README: all listed values are machine-learned estimates of what the stated method would give and should not be cited as calculations or measurements. Some random noise has been added.

Entry for the centre in Si (Fd-3m) resulting from the capture of an extra Hf atom between lattice sites by a single vacancy: estimated HSE06 neutral complex binding energy = 3.1 eV.
Method: estimated HSE06; property: cumulative binding energy; structure: the Sn2SiV complex in germanium (remark: all defects neutral); value: 1.33 eV.
The complex binding energy (sum of the two neutral formation energies minus that of the neutral pair) obtained with estimated HSE06 for a complex of one Co atom adsorbed on the sheet and the Cr-on-Mo substitution at nearest-neighbour separation in monolayer MoSe2 is about 1.6 eV.
Our estimated HSE06 estimate of the neutral complex binding energy for the first-neighbour pair formed by the Al_i defect and N substituting for O in Ga2O3 is 3.7 eV.
Next is a substitutional S atom at the interface between ZrNi2Ga and Ge(110) (remark: an idealized interface), where estimated r2SCAN puts the dopant segregation energy at about -3.6 eV.
In this work, the binding energy of the added interstitial for one Zn atom in an interstitial position attached to a vacant site bordered by one Bi in substitutional positions in Ge (remark: all defects neutral) at the estimated HSE06 level is 3.9 eV.
The table lists the estimated r2SCAN+rVV10 relaxed separation work (lower of the values for leaving the impurity on the film or on the substrate) for Y(0001) on HfC(001) (rock salt structure) with H at 1.22 monolayer coverage trapped beneath the film (remark: this method has passed no lab check, and failed one on pairs that react) as 2.6 J/m2.
When the W(110)/LaAlO3(11-20) (rhombohedral perovskite structure) stack with C at an areal density of 3.7 nm^-2 between the layers (remark: not checked against measurements) is treated with estimated r2SCAN, the separation energy per unit area (after relaxation, impurity kept on the side that minimizes the energy) is about 1.2 J/m².
Result for Bi(0001)/NiSi2(110) (fluorite structure) with F at an areal density of 13.0 nm^-2 between film and substrate (remark: this method has passed no lab check, and failed one on pairs that react), estimated r2SCAN+rVV10 level, interfacial work of separation (both surfaces relaxed, impurity retained by the one that binds it more strongly): 0.6 J/m2.
